Compound & Space group & Method & Shear modulus [GPa] \\
\hline
La5Y15MgAl8Zn3 & P-6m2, No. 187 & ML-r2SCAN meta-GGA & 31.1 \\